Predictions of a model fitted to DFT for real and hypothetical materials (not calculations).

Formula & Symmetry & Method & Result \\
\hline
In$_{2}$Mg$_{5}$Sr & P4$_{1}$ & ML-PBEsol & phonon-limited resistivity at 300 K 25 μΩ cm \\
TlRb$_{3}$Te$_{5}$ & P1 & ML-r2SCAN+rVV10 & mean electron mass 0.6 m_e \\